Estimates for ideal, clean interfaces

Fe(110) on WB(112) (α-MoB structure) by surrogate r²SCAN+rVV10 (remark: this method has passed no lab check, and failed one on pairs that react) → W_sep 4.6 J/m²
R-3c Ni3C(01-12) on I-42m Cu2ZnGeSe4(101) by surrogate r²SCAN+rVV10 (remark: this method failed a lab check: work of separation) → W_sep 2.4 J/m²
tetragonal copper zinc germanium sulfide (001) on top of cubic silicon(110) by surrogate r²SCAN+rVV10 → W_sep 0.9 J/m²
P63/mmc Zr(0001) on P-3m1 Ge2As2Te5(0001) by surrogate r²SCAN+rVV10 (remark: this method failed a lab check: work of separation) → W_sep 2.2 J/m²
Fm-3m Cs2SnCl6(110) on Fm-3m Cs2PbCl6(110) by surrogate r²SCAN+rVV10 → W_sep 0.3 J/m²
P-3m1 HfTe2(0001) on P21/m Nb2Se3(10-1) by surrogate r²SCAN+rVV10 → W_sep 0.3 J/m²
P4/mmm BaNb4O6(001) on P6/mmm NdGa2(10-12) by surrogate r²SCAN+rVV10 → W_sep 2.1 J/m²
silica(110) [I-42d] on top of monoclinic HZO(001) [ferroelectric hafnia (100)] by surrogate r²SCAN+rVV10 → W_sep 3 J/m²
tantalum nitride (11-20) [P-6m2] on top of tetragonal barium triselenide (101) by surrogate r²SCAN+rVV10 (remark: this method failed a lab check: work of separation) → W_sep 2.7 J/m²
P4/mmm NbRu(111) on I4/mmm MoSi2(001) by surrogate r²SCAN+rVV10 → W_sep 4.7 J/m²
Cmce CoGe2(201) on P63/mmc WS2(0001) by surrogate r²SCAN+rVV10 (remark: this method failed a lab check: work of separation) → W_sep 0.6 J/m²
rock-salt potassium hydride (100) on top of orthorhombic barium zinc fluoride (110) by surrogate r²SCAN+rVV10 → W_sep 0.6 J/m²
fcc gold(111) on top of cubic trivanadium silicide (111) by surrogate r²SCAN+rVV10 → W_sep 3.5 J/m²
cubic zinc selenide (110) on top of tetragonal Na2HgO2(110) by surrogate r²SCAN+rVV10 → W_sep 0.4 J/m²
Cu(001) on Re-ended ReB2(0001) (rhenium diboride structure) by surrogate r²SCAN+rVV10 (remark: this method has passed no lab check, and failed one on pairs that react) → W_sep 4.4 J/m²
Pnnm PtGe2(010) on Pnma SrHfO3(101) by surrogate r²SCAN+rVV10 (remark: this method failed a lab check: work of separation) → W_sep 1.2 J/m²
rhombohedral MgPdF6(01-12) on top of trigonal MgO2H2(0001) by surrogate r²SCAN+rVV10 → W_sep 0.6 J/m²
P-3m1 MgBr2(0001) on R-3m RbHoSe2(10-14) by surrogate r²SCAN+rVV10 → W_sep 0.2 J/m²
tetragonal iron platinum (100) on top of tetragonal Zr3Ge(100) by surrogate r²SCAN+rVV10 → W_sep 4.5 J/m²
Cmcm Fe3Al2Si4(010) on Fm-3m Cu(100) by surrogate r²SCAN+rVV10 → W_sep 3.2 J/m²
Pmmn TaNi3(010) on Pm-3m LaCd(100) by surrogate r²SCAN+rVV10 → W_sep 3.7 J/m²
P3121 IrGe4(10-11) on P-3m1 HfS2(0001) by surrogate r²SCAN+rVV10 (remark: this method failed a lab check: work of separation) → W_sep 0.4 J/m²
cubic SiC2N4(100) on top of cubic antiperovskite Ca3PN(100) by surrogate r²SCAN+rVV10 → W_sep 1.1 J/m²
tetragonal zinc phosphide (001) on top of orthorhombic cobalt sulfarsenide (010) by surrogate r²SCAN+rVV10 → W_sep 0.9 J/m²